Machine-learning estimates, not calculations

1. Sn (100) on top of MgF$_{2}$ (100): estimated r2SCAN+rVV10 (remark: this method failed a lab check: a work of adhesion's change between two substrates) W$_{sep}$ 0.27 J/m^2